Neural-network predictions for real and hypothetical materials (not simulated directly):

## a-SiO2/a-HfO2 heterostructure with a ternary oxide interlayer of 75 cation% Ce and 25 cation% W
ML-r²SCAN results
remark: a learned potential made the glass; this method failed a lab check; the HfO2 is largely crystalline
threshold-voltage change (ΔVTH): -0.49 V

## (Pm,Ra)Ox-inserted amorphous SiO2/HfO2 at a cation dose of 3.6×10¹⁴ cm⁻² (50% Pm, 50% Ra)
ML-r²SCAN results
remark: a learned potential made the glass; this method failed a lab check; the HfO2 is largely crystalline
threshold-voltage change (ΔVTH): -0.86 V